Surrogate-model predictions

A Mn_Hf substitution next to P in place of one Hf atom in monoclinic HfO2 (P21/c) was studied in ML-estimated HSE06 (remark: shallow levels aren't counted), where its ε(0/-1) referenced to the valence band edge equals 2.52 eV. Ca substituting for Zr with Be on the Hf sublattice as its nearest neighbour in HfZrO4 (Pc) (an ordered alloy) was studied in estimated HSE06, where its association energy for Be_Hf(-1) + Ca_Zr(0) → Be_Hf–Ca_Zr(-1) equals 1.6 eV. Pt on N moving with a neighbouring V_N in TaN (WC-type) was studied in surrogate r2SCAN, where its migration barrier equals 5.02 eV. Within ML-predicted HSE06, the Li_Ga-Re_Ga pair in crystalline InGaZnO4, with Ga and Zn ordered in rows is found to have a binding energy of the complex formed via Li_Ga(-2) + Re_Ga(+1) → Li_Ga–Re_Ga(-1) of 1.06 eV. Within surrogate HSE06, the nearest-neighbour pair of P occupying one C site and the V_C defect in 4H-SiC (P63mc) is found to have a binding energy for E_F pinned at mid-gap of 0.46 eV. Within surrogate HSE06, a complex of As substituting for O and Hf on the Ti site in rutile TiO2 (P42/mnm) is found to have a binding energy (positive if they attract) (As_O(+5) + Hf_Ti(0) → As_O–Hf_Ti(+5)) of 0.05 eV. Within surrogate HSE06, a complex of an indium vacancy and a C_i interstitial in bixbyite In2O3 (remark: shallow levels aren't counted) is found to have a ε(+3/+2) referenced to the valence band edge of 1.12 eV. The nearest-neighbour configuration of a single La atom replacing Al and Ca on the Al sublattice in theta-Al2O3 was studied in estimated HSE06, where its binding energy at E_F = mid-gap equals 0.1 eV. Within estimated HSE06, Ag on Si's site next to N on Si's site in silicon is found to have a binding energy (positive if they attract) (Ag_Si(-1) + N_Si(0) → Ag_Si–N_Si(-1)) of 2 eV. Within ML-estimated HSE06, Sc at a site normally held by Zr immediately neighbouring a vacant Zr site in monoclinic ZrO2 is found to have a binding energy with the Fermi level at the host's own trapped hole's level of -0.36 eV. Sb at a Si site next to a W_Si substitution in hafnon, HfSiO4 was studied in ML-predicted HSE06, where its E_B (neutral) equals 0.89 eV. Within estimated HSE06, Ca on Ga's site next to interstitial Na in wurtzite GaN (P63mc) is found to have a complex binding energy, Ca_Ga(-1) + Na_i(+1) → Ca_Ga–Na_i(0) of 0.61 eV. The H interstitial next to the vanadium interstitial in alpha-quartz SiO2 (#154) was studied in ML-HSE06 hybrid DFT, where its E_b (positive means attraction) for neutral pair from neutral constituents equals 3.34 eV. Cr migration by the interstitial mechanism in ZnTe (F-43m) (zinc-blende, charge +1) was studied in ML-estimated r2SCAN, where its rate-limiting migration barrier equals 0.52 eV. A vacant O site paired with the Be_Mg substitutional defect at nearest-neighbour distance in MgO (Fm-3m) was studied in ML-estimated HSE06 (remark: shallow levels aren't counted), where its ε(+1/0) above the valence band maximum equals 4.09 eV. Within ML-estimated HSE06, K at an interstitial site and a single Li atom replacing Ga on neighbouring sites in β-Ga2O3 (remark: shallow levels aren't counted) is found to have a location of ε(0/-1) above the valence band edge of 1.18 eV. An interstitial Li atom directly beside the Zn_i defect in wurtzite ZnO was studied in ML-predicted HSE06 (remark: shallow levels aren't counted), where its transition level for +3/+1 relative to the VBM equals 2.28 eV. Within surrogate HSE06, a nearest-neighbor pair of interstitial Mn and Be on the Ce site in fluorite CeO2 is found to have a binding energy with the Fermi level at mid-gap of 2.88 eV. Cr_int^+1 in diamond was studied in ML-r2SCAN, where its migration energy equals 2.13 eV. The nearest-neighbour pair of the Mn_i defect and substitutional C on the Sr site in tetragonal SrTiO3 was studied in ML-predicted HSE06, where its Fermi-level-dependent binding energy at mid-gap equals 1.18 eV. Au(i) with charge -1 in fluorite CaF2 was studied in ML-predicted r2SCAN, where its migration energy equals 0.94 eV. A complex of substitutional Ge on the Zr sublattice and a Fe atom at an interstitial site in zircon-type ZrSiO4 was studied in surrogate HSE06 (remark: shallow levels aren't counted), where its (+3/+2) level measured from the valence band maximum equals 1.3 eV. Within ML-HSE06, the O monovacancy paired with one Y atom in place of a host Be atom at nearest-neighbour distance in wurtzite BeO is found to have a binding energy (positive if they attract) (Y_Be(-1) + v_O(-2) → Y_Be–v_O(-3)) of 5.52 eV. Within ML-r2SCAN, interstitially diffusing N with charge +1 in Cu2O (cuprite) is found to have an energy barrier for diffusion (excluding formation) of 1 eV. An In atom occupying an Al site beside B on the La site in rhombohedral LaAlO3 (R-3c) was studied in ML-predicted HSE06 (remark: shallow levels aren't counted), where its (+2/+1) level measured from the valence band maximum equals 0.37 eV. Within surrogate HSE06, the Mg_Al substitutional defect and P substituting for Al on neighbouring sites in wurtzite AlN (remark: shallow levels aren't counted) is found to have an energy of the +1/-1 transition above the valence band top of 4.4 eV. Within surrogate HSE06, the C_N-Na_Si complex in beta-Si3N4 (P63/m) (remark: shallow levels aren't counted) is found to have a +3/+2 charge-state transition energy above the VBM of 0.09 eV. Within ML-r2SCAN, interstitial Mn atoms with charge +1 in zinc-blende BAs is found to have a migration barrier of 1.85 eV. Within estimated HSE06, the 1NN complex of B at a site normally held by W with the N_Se substitutional defect in 2H-WSe2 (remark: shallow levels aren't counted) is found to have a transition level above valence band (-2/-3) of 1.08 eV.